Estimates, from a fitted model

ML-estimated volume per atom [Å³]:
H8AuC2S2O4Cl is 12.19
KCeTe3 is 36.2
MnTa4Ag2O12 is 12.16
VTeK8C3NO5 [P-1] is 21.7
SP2Pb2O10 [P-1] is 13.23
CuFe2P2HTe9 [Pbam] is 27.3
CrCoGe2 is 13.34
K0.63Na0.37InBr4 is 34.6
Co0.2Fe0.8Bi2O4F0.49 is 14.41
BaVF5 is 14.39
Cs3AlS7Ge2 is 30.2
TaFeB2 is 9.67
Tb4Ge(SO)4 is 17.25
YMoI is 26.9
HfFeBi2 is 22.5
Rb2NaNdCl6 is 30.8
PrAgMo2O8 is 14.25
Na7CdP3 is 24.6
NdAg2P2 is 19.63
TbZrF7 is 15.24
H4CSP2O2 is 13.05
Mn3P2H14C4N10O10 is 9.93
Rb3La2SiB3O11 is 14.61
K2Fe4Ge8O23 is 13.14
NiH7C5ClO4F2 [Pna2_1] is 10.70
La2H6Se3O12 is 12.45
Cd3Pd2P10 is 19.26
Cu2SiO4 is 10.56
Eu11Ga6Bi9 is 31.3
ZnAg2GeS4 is 21.4
FeAsSbS4 is 21.2
Ga4Sn4Y3 [I-42m] is 22.5